Output of a DFT surrogate for known or invented materials (not first-principles results):

Calculations on monoclinic Au3Pd4Ti2 [C2/m, monoclinic] with ML-DFT-r2SCAN yield a transverse sound velocity of 2.16 km/s.
With ML-DFT-r2SCAN, we obtain for olivine-type Er2S4Zn a transverse sound velocity of 2.42 km/s.
With ML-r²SCAN+rVV10, we obtain for cubic Cd6Nb3Pd32S26 [Fm-3m, cubic] a transverse sound velocity of 2.05 km/s.
Calculations on CuGa4Al [I4/mcm] with ML-DFT-r2SCAN yield a transverse sound velocity of 2.40 km/s.
With ML-DFT-r2SCAN, we obtain for tetragonal FeMnPd2 [P4mm, tetragonal] a transverse sound velocity of 2.44 km/s.
With ML-r²SCAN+U, we obtain for orthorhombic BiCoO6Pb2 [Cmc21, orthorhombic] a transverse sound velocity of 1.76 km/s.
With ML-r²SCAN+rVV10, we obtain for monoclinic Ba2O2SiTe2 [P21/m, monoclinic] a transverse sound velocity of 1.95 km/s.
Calculations on Mn3Se2S4 [P42] with ML-r²SCAN+rVV10 yield a transverse sound velocity of 2.19 km/s.
With ML-r²SCAN+U, we obtain for monoclinic La2NiO6Zr [P21/c, monoclinic] a transverse sound velocity of 3.29 km/s.
Calculations on tetragonal Ag2CrNi [P4/mmm, tetragonal] with ML-DFT-r2SCAN yield a transverse sound velocity of 2.17 km/s.
With ML-DFT-r2SCAN, we obtain for Mg5Zn2Te [I4/mcm] a transverse sound velocity of 2.27 km/s.
Calculations on tetragonal CoSn4Zr5 [P4/mmm, tetragonal] with ML-DFT-r2SCAN yield a transverse sound velocity of 2.75 km/s.
Calculations on cubic Cu63Ta [Fm-3m, cubic] with ML-DFT-r2SCAN yield a transverse sound velocity of 2.42 km/s.
Calculations on triclinic CaO10P2Ru2 [P1, triclinic] with ML-r²SCAN+U yield a transverse sound velocity of 3.75 km/s.
Calculations on ZnCoYb4O8 [R3m] with ML-r²SCAN+U yield a transverse sound velocity of 2.61 km/s.
With ML-DFT-r2SCAN, we obtain for trigonal Cu2Ge2LaY [P-3m1, trigonal] a transverse sound velocity of 2.86 km/s.